Within ML-r2SCAN+rVV10 with HSE06 band edges, Al<sub>2</sub>O<sub>3</sub> (11−20) (corundum type) covered by Pt<sub>3</sub>Sn (111) is found to have an n-SBH of 3.69 eV.

In<sub>2</sub>O<sub>3</sub> (0001) (corundum type) covered by Ga (010) was studied in ML-r2SCAN+rVV10 with HSE06 band edges, where its n-SBH equals -0.58 eV.